Predictions of a model fitted to DFT for materials that may not exist:

Task: estimate the ML-DFT-r2SCAN result for rhombohedral MnNb2Co2Pd (space group R3m, #160) (remark: without LO-TO splitting).
Answer: top zone-centre optical mode 297 cm⁻¹

Task: estimate the ML-r2SCAN+U result for triclinic W7PoO24 (space group P-1, #2) (remark: without LO-TO splitting).
Answer: top zone-centre optical mode 1077 cm⁻¹